Approximate values from a learned model for real and hypothetical materials (not first-principles results):

Calculations on S31Zr16 in Cm with ML-PBEsol+U yield a clamped-ion dielectric permittivity ε(∞) of 9.8.
Calculations on HgO4S in F-43m with ML-HSE06 yield an estimated bandgap energy of 3.66 eV.
With ML-r2SCAN, we obtain for amorphous Ti53P30Ge17 oxide (remark: a learned potential made the glass) a static dielectric constant ε0 of 12.6.
Calculations on Sb(0001) on AlF3(01−12) (rhombohedral trifluoride structure) with ML-r2SCAN+rVV10 with HSE06 band edges yield an n-SBH of 1.79 eV.
With ML-r2SCAN+rVV10 with HSE06 band edges, we obtain for monolayer ZrSe2 on Mg(10-10) (remark: this method failed a lab check) an n-SBH of 0.21 eV.
Calculations on Ba8IrO16Rh3 in I-4 with ML-r2SCAN yield an intraband plasma frequency of 1.08 eV.
With ML-PBEsol with spin–orbit coupling, we obtain for CuMg4Re in I422 a ρ(300 K) of 29.6 μΩ·cm.
Calculations on the (310) surface of Na7Mg5 in Pm-3m with ML-r2SCAN+rVV10 yield an E_vac − EF of 2.90 eV.
Calculations on MnMgInTe3 in Cm (at 300 K) with ML-r2SCAN+rVV10 yield a lattice contribution to thermal conductivity in the isotopically pure limit of 2.76 W/(m K).
With ML-HSE06 with spin–orbit coupling, we obtain for the In0.5625Ga0.4375P/In0.25Al0.75P heterojunction grown on ZnSe0.375Te0.625(001) (remark: this method failed a lab check) a valence band lineup (In0.5625Ga0.4375P measured from In0.25Al0.75P) of 0.27 eV.
Calculations on amorphous Ta50Ni30Al20 oxide with ML-r2SCAN (remark: a learned potential made the glass) yield a static dielectric constant ε0 of 14.6.
Calculations on Mg3O9Sb2Zn in Cmm2 with ML-r2SCAN yield a me* of 0.33 m₀.
Calculations on Ca2O23Si6Y6 in C2/m with ML-r2SCAN yield a clamped-ion dielectric permittivity ε(∞) of 3.14.
With ML-HSE06, we obtain for HfMg8Ni8Sn7O32 in C2/c a clamped-ion dielectric permittivity ε(∞) of 3.67.
Calculations on B2O3 in Cmcm with ML-r2SCAN yield a ΔEf of -2.50 eV per atom.
Calculations on In2Ni2O5 in P-3 with ML-r2SCAN+U yield a ΔEf of -1.54 eV per atom.